AlTaO4 in #60, nickel replacing aluminum / ML-r2SCAN, against HSE06's band edges / deepest defect transition level, from the nearer of the VBM and CBM 1.6 eV
Ca3BeO4 in #121, arsenic replacing oxygen / ML-r2SCAN, against HSE06's band edges / deepest defect transition level, from the nearer of the VBM and CBM 2.3 eV
Ag2InGaTe2Se2 in C2, interstitial H / ML-r2SCAN+rVV10, against HSE06's band edges / deepest defect transition level, from the nearer of the VBM and CBM 0.26 eV
La2AsHCl2 in #72, cadmium replacing arsenic / ML-r2SCAN, against HSE06's band edges / deepest defect transition level, from the nearer of the VBM and CBM 0.6 eV
ZnSnSiO5 in #14, nitrogen replacing oxygen / ML-r2SCAN, against HSE06's band edges / deepest defect transition level, from the nearer of the VBM and CBM 1.9 eV
SrS in #63, interstitial boron / ML-r2SCAN+rVV10, against HSE06's band edges / deepest defect transition level, from the nearer of the VBM and CBM 1.4 eV
weberite-type Y3TaO7 in #20, barium replacing yttrium / ML-r2SCAN, against HSE06's band edges / deepest defect transition level, from the nearer of the VBM and CBM 1.0 eV
CaGeO3 in Pnma, interstitial Mg / ML-r2SCAN, against HSE06's band edges / deepest defect transition level, from the nearer of the VBM and CBM 0.46 eV
TeO2 in #92, molybdenum replacing tellurium / ML-r2SCAN, against HSE06's band edges / deepest defect transition level, from the nearer of the VBM and CBM 2.0 eV
Li5Y7Hf3O19 in #60, interstitial nickel / ML-r2SCAN, against HSE06's band edges / deepest defect transition level, from the nearer of the VBM and CBM 2.8 eV
Ca3PbS4 in #217, phosphorus replacing sulfur / ML-r2SCAN, against HSE06's band edges / deepest defect transition level, from the nearer of the VBM and CBM 0.6 eV
SiOF2 in #38, boron replacing silicon / ML-r2SCAN+rVV10, against HSE06's band edges / deepest defect transition level, from the nearer of the VBM and CBM 3.6 eV
Li2HgSnTe4 in #82, interstitial hydrogen / ML-r2SCAN, against HSE06's band edges / deepest defect transition level, from the nearer of the VBM and CBM 0.5 eV
InBO3 in #5, interstitial niobium / ML-r2SCAN, against HSE06's band edges / deepest defect transition level, from the nearer of the VBM and CBM 1.6 eV
Ba4Al2SbAsO12 in #107, missing oxygen atom / ML-r2SCAN, against HSE06's band edges / deepest defect transition level, from the nearer of the VBM and CBM 0.8 eV
Cu2SiSe3 in P1, interstitial Na / ML-r2SCAN, against HSE06's band edges / deepest defect transition level, from the nearer of the VBM and CBM 0.26 eV